Estimated by a model fitted to DFT

When a defect pair of vanadium at an interstitial site and a La atom occupying a Zn lattice site in monoclinic indium gallium zinc oxide (No. 10) (alloy with ordered site occupancy) is calculated with surrogate DFT-HSE06 (remark: shallow levels aren't counted), the (+4/+3) charge transition level above the VBM is 1.36 eV.
We ran ML-estimated DFT-HSE06 on Cd on La's site next to Nb on La's site in hexagonal La2O3 (P-3m1) and found that its binding energy for neutral pair from neutral constituents (isolated defects minus complex) is 3.51 eV.
When a Be–vacancy defect pair (Be_i–V_Al) in 2H-aluminium nitride is calculated with ML-estimated DFT-HSE06 (remark: shallow levels aren't counted), the (+2/+1) charge transition level below the CBM is 5.38 eV.
When a Zn–Be defect pair (Zn_Ce–Be_Ce) in cubic cerium(IV) oxide is calculated with ML-predicted DFT-HSE06, the binding energy for (Be_Ce–Zn_Ce)^+1 from Be_Ce^+1 + Zn_Ce^0 (isolated defects minus complex) is 1.19 eV.
We ran ML-estimated DFT-HSE06 on interstitial Cl next to interstitial Y in cubic Y2O3 (Ia-3) (remark: shallow levels aren't counted) and found that its (+2/+1) charge transition level below the CBM is 1.11 eV.
We ran ML-predicted DFT-HSE06 on a Li–F defect pair (Li_i–F_i) in wurtzite gallium(III) nitride (No. 186) and found that its binding energy for (F_i–Li_i)^+2 from F_i^+1 + Li_i^+1 (isolated defects minus complex) is 0.01 eV.
When a Ge–Ba defect pair (Ge_Si–Ba_Si) in beta-trisilicon tetranitride is calculated with ML-DFT-HSE06 (remark: shallow levels aren't counted), the (0/-1) charge transition level above the VBM is 1.91 eV.
We ran ML-estimated DFT-HSE06 on an O–C defect pair (O_i–C_i) in monoclinic zirconium oxide and found that its binding energy for (C_i–O_i)^+4 from C_i^+4 + O_i^0 (isolated defects minus complex) is 0.37 eV.
We ran ML-estimated DFT-HSE06 on a Sc–Na defect pair (Sc_Sn–Na_Sn) in alpha-stannous oxide and found that its binding energy for (Na_Sn–Sc_Sn)^0 from Na_Sn^-1 + Sc_Sn^+1 (isolated defects minus complex) is 0.31 eV.
When diffusion of interstitial In in monoclinic hafnium dioxide (No. 14) (monoclinic, charge state +3) is calculated with ML-DFT-HSE06, the migration barrier is 2.38 eV.
We ran surrogate DFT-r2SCAN on diffusion of interstitial Sr in hexagonal tungsten(IV) selenide (No. 194) (bulk 2H, charge state +2) and found that its migration barrier is 1.6 eV.
When a Nb–Cd defect pair (Nb_B–Cd_B) in hexagonal boron nitride is calculated with ML-predicted DFT-HSE06 (remark: shallow levels aren't counted), the (+1/0) charge transition level above the VBM is 2.7 eV.